# A fitted model's guesses for possibly hypothetical materials

Q: What does ML-r²SCAN give for Ba4O4S3 (Amm2)?
A: The lattice vibrational free energy at 50 K is 40 meV/atom.

Q: What does ML-r²SCAN give for Cs₃W₂Si₂N₈ (Pmm2, orthorhombic)?
A: The lattice vibrational free energy at 50 K is 71 meV/atom.

Task: estimate the ML-r²SCAN result for Cu₂CaGa₂S₅ (Cm, monoclinic).
Answer: lattice vibrational free energy at 50 K 37 meV/atom

Q: What does ML-r²SCAN give for RbNd(SO4)2 (Pnna)?
A: The lattice vibrational free energy at 50 K is 87 meV/atom.

Task: estimate the ML-r²SCAN result for CaMn₂O₄ (Fd3̄m, cubic).
Answer: lattice vibrational free energy at 50 K 64 meV/atom

Task: estimate the ML-r²SCAN result for RaCa(CO₃)₂ (P2₁, monoclinic).
Answer: lattice vibrational free energy at 50 K 97 meV/atom

Task: estimate the ML-r2SCAN+rVV10 result for BiSbSe2S (R3m).
Answer: lattice vibrational free energy at 50 K 21 meV/atom

Task: estimate the ML-r²SCAN result for GaAg₃ (P4/nmm, tetragonal).
Answer: lattice vibrational free energy at 50 K 18 meV/atom

Task: estimate the ML-r2SCAN+U result for Pb₇Mn₄O₁₅ (Pc, monoclinic).
Answer: lattice vibrational free energy at 50 K 53 meV/atom

Task: estimate the ML-r2SCAN+rVV10 result for Sr3Ca4LaAs8 (P-6m2).
Answer: lattice vibrational free energy at 50 K 25 meV/atom

Task: estimate the ML-r2SCAN+U result for ScMgSr₆ (P4₂/m, tetragonal).
Answer: lattice vibrational free energy at 50 K 14 meV/atom

Task: estimate the ML-r²SCAN result for Ca₂Au₃Sb (Pmm2, orthorhombic).
Answer: lattice vibrational free energy at 50 K 18 meV/atom

Q: What does ML-r²SCAN give for Ti₃H₂N (Immm, orthorhombic)?
A: The lattice vibrational free energy at 50 K is 111 meV/atom.

Task: estimate the ML-r2SCAN+rVV10 result for Tl₃AsS₃ (R3m, rhombohedral).
Answer: lattice vibrational free energy at 50 K 20 meV/atom

Q: What does ML-r2SCAN+U give for BaCoB2O5 (P21/c)?
A: The lattice vibrational free energy at 50 K is 94 meV/atom.

Q: What does ML-r2SCAN+rVV10 give for Cs2ZrAs2Se6 (P-3)?
A: The lattice vibrational free energy at 50 K is 21 meV/atom.

Task: estimate the ML-r2SCAN+U result for CdIrF₆ (R3̄, rhombohedral).
Answer: lattice vibrational free energy at 50 K 49 meV/atom

Task: estimate the ML-r2SCAN+U result for AlIn2Fe2Cu3O12 (Im-3).
Answer: lattice vibrational free energy at 50 K 68 meV/atom

Task: estimate the ML-r²SCAN result for Sm3RuS7 (Amm2).
Answer: lattice vibrational free energy at 50 K 37 meV/atom

Q: What does ML-r2SCAN+rVV10 give for AgInO₂ (P4̄m2, tetragonal)?
A: The lattice vibrational free energy at 50 K is 49 meV/atom.

Task: estimate the ML-r2SCAN+rVV10 result for MgIn2Te4 (P-42m).
Answer: lattice vibrational free energy at 50 K 21 meV/atom

Q: What does ML-r²SCAN give for V₃Al (Pm3̄n, cubic)?
A: The lattice vibrational free energy at 50 K is 42 meV/atom.

Q: What does ML-r²SCAN give for GdGaGe (P3m1)?
A: The lattice vibrational free energy at 50 K is 25 meV/atom.

Task: estimate the ML-r²SCAN result for Ru₂ZrSi (Fm3̄m, cubic).
Answer: lattice vibrational free energy at 50 K 40 meV/atom